Values estimated by a neural network for real and hypothetical materials

Calculations on O₄Sr₂Ti in P2₁/c, #14 with ML-DFT-r2SCAN yield a clamped-ion polarisability of 11.5 Å³ per formula unit.

Calculations on La₃O₈Tc in Cmcm, #63 with ML-DFT-HSE06 yield a clamped-ion polarisability of 23.2 Å³ per formula unit.

Calculations on Cu₂F₆Mg in Pnnm, #58 with ML-r²SCAN and HSE06 yield a clamped-ion polarisability of 7.5 Å³ per formula unit.

Calculations on CoWO3(BO3) in C2/m with ML-DFT-HSE06 yield a clamped-ion polarisability of 13.3 Å³ per formula unit.

With ML-DFT-HSE06, we obtain for AuBaInSeTe₂ in Cmcm, #63 a clamped-ion polarisability of 32.2 Å³ per formula unit.

With ML-DFT-HSE06, we obtain for AgF₃H₄O in P2₁/c, #14 a clamped-ion polarisability of 6.63 Å³ per formula unit.

Calculations on Fr₂O₄Pt₃ in Fmmm, #69 with ML-DFT-HSE06 yield a clamped-ion polarisability of 25.4 Å³ per formula unit.

Calculations on Cd₇F₂₃Na₇Pb in C2/c, #15 with ML-DFT-HSE06 yield a clamped-ion polarisability of 30.9 Å³ per formula unit.

With ML-DFT-r2SCAN, we obtain for BaC₈Ca₇N₁₆ in P-3m1, #164 a clamped-ion polarisability of 40.2 Å³ per formula unit.

With ML-DFT-HSE06, we obtain for As₂F₈O₂Zn in P-1, #2 a clamped-ion polarisability of 11.3 Å³ per formula unit.

Calculations on AgOSeY in P4/nmm, #129 with ML-DFT-HSE06 yield a clamped-ion polarisability of 11.3 Å³ per formula unit.

With ML-r²SCAN and r²SCAN+rVV10, we obtain for BaSe₄SnSr in C2, #5 a clamped-ion polarisability of 31.8 Å³ per formula unit.